Values estimated by a neural network for materials that may not exist (not calculations)

Q: What does ML-HSE06 give for Li₂ZnSnO₄ [I-4m2]?
A: The predicted band gap is 3.51 eV.

Task: estimate the ML-r²SCAN+rVV10 result for AgMnCl₃ [R-3].
Answer: formation energy -1.23 eV per atom

Task: estimate the ML-r2SCAN result for Fe2Ag8In [C2/m].
Answer: predicted band gap 0.00 eV

Task: estimate the ML-DD-RSH-CAM result for P vacancy in Ba3P4 [Fdd2] (remark: further charges may be stable).
Answer: transition level above valence band (+1/0) 1.22 eV

Task: estimate the ML-r2SCAN result for Nb2V3Ir [P1].
Answer: formation energy -0.33 eV per atom

Task: estimate the ML-HSE06 result for LaMg₆TlSi₂F₈ [P1].
Answer: predicted band gap 0.88 eV

Q: What does ML-r²SCAN+rVV10 with HSE06 band edges give for monolayer Sb2Te3 on Zn(0001) (remark: this method failed a lab check)?
A: The electron barrier is -0.18 eV.

Task: estimate the ML-HSE06 result for Sc on Sr's site in SrMgSi [Pnma] (remark: further charges may be stable).
Answer: transition level above valence band (0/-1) 0.52 eV

Q: What does ML-r²SCAN+rVV10 with HSE06 band edges give for ML HfS₂ supported on RuAl(110) (remark: this method failed a lab check)?
A: The electron barrier is 0.46 eV.

Task: estimate the ML model of a dielectric-dependent hybrid + SOC result for the LaInO₃–CaTiO₃ heterointerface, strained to LaScO₃ (001) (remark: this method failed a lab check).
Answer: electron barrier from the first layer into the second -1.37 eV

Task: estimate the ML-HSE06 result for a-Se-Ga-As (27 at.% Ga and 11 at.% As, balance Se) (remark: a learned potential made the glass).
Answer: predicted gap without tail states 2.25 eV

Task: estimate the ML-r2SCAN result for amorphous barium silicon oxide (Si/(Ba+Si) = 0.34) (remark: a learned potential made the glass).
Answer: static dielectric constant 13.4

Q: What does ML-DD-r²SCANH with spin-orbit coupling give for NaLi₃Ca₂Hf₂O₈ [C222₁]?
A: The predicted band gap is 7.32 eV.

Task: estimate the ML-r2SCAN result for Mg₁₂HgZn₂₃O₃₆ [Cm] (300 K).
Answer: isotopically pure lattice thermal conductivity 12.6 W/(m K)

Task: estimate the ML-r2SCAN result for the (10-10) surface of YIr3 [P63/mmc].
Answer: work function 3.68 eV

Q: What does ML-r²SCAN with hybrid band edges give for a P₀.₆Si₀.₄O₁.₂₄N₀.₃₁/4H-SiC stack (remark: a learned potential made the glass; this method failed a lab check)?
A: The electron barrier is 3.74 eV.

Q: What does ML-r²SCAN+U give for CsScCuO₄ [P2₁/c]?
A: The mean electron effective mass is 4.1 electron masses.

Task: estimate the ML-r²SCAN+rVV10 result for a (100) slab of Hg₂ZnTeS₂ [Cmc2₁].
Answer: ionization potential 5.61 eV

Task: estimate the ML-r2SCAN result for SrY3Se2IO10 [P1] (at 300 K).
Answer: isotopically pure lattice thermal conductivity 1.69 W/(m K)

Q: What does ML-HSE06 give for Rb₂LiAlP₂ [Ibam]?
A: The electronic permittivity is 5.36.

Q: What does ML-r²SCAN+rVV10 with HSE06 band edges give for TiAl(101)/monoclinic tungsten trioxide-type WO₃(001)?
A: The electron barrier is -0.02 eV.

Q: What does ML-r²SCAN with HSE06's shift give for amorphous zinc tin aluminum oxide (Sn/(Zn+Sn+Al) = 0.31, Al/(Zn+Sn+Al) = 0.29) (remark: a learned potential made the glass; this method failed a lab check)?
A: The predicted Tauc gap is 2.82 eV.

Q: What does ML-HSE06 give for Mg₃Hg₂Se₅ [Imm2]?
A: The predicted band gap is 1.63 eV.

Q: What does ML-r²SCAN+rVV10 with HSE06 band edges give for v_Si in Ag₂CdSiTe₂S₂ [C2] (at the defect's most favorable μ limit) (remark: further charges may be stable)?
A: The formation energy with Fermi level in mid gap is 2.07 eV.

Q: What does ML-r2SCAN give for amorphous Se oxynitride with 5% N (remark: a learned potential made the glass)?
A: The formation energy is -1.36 eV/atom.

Q: What does ML-r2SCAN give for GaRe₁₀CN₄ [P-6m2]?
A: The plasma frequency is 3.81 eV.

Task: estimate the ML-r2SCAN result for a (10-11) slab of Mo₆NiZn₃N₂ [R32].
Answer: work function 4.38 eV

Q: What does ML-BEEF-vdW, on RPBE's structures give for a (102) slab of Sc₅MgCu₄ [P4/mmm]?
A: The adsorption energy of H by BEEF-vdW is -0.83 eV.

Q: What does ML-r2SCAN give for a (010) slab of CuMo₃Ru₃W [P2]?
A: The work function is 4.68 eV.

Task: estimate the ML-r2SCAN result for CaMg₂WO₆ [R3].
Answer: hole mass 5.8 m_e

Task: estimate the ML-r2SCAN result for Zn₃BeO₄ [I-42m] (300 K).
Answer: isotopically pure lattice thermal conductivity 25.2 W/(m K)

Task: estimate the ML-r2SCAN result for Mg₁₄SnSi [P-6m2].
Answer: predicted band gap 0.00 eV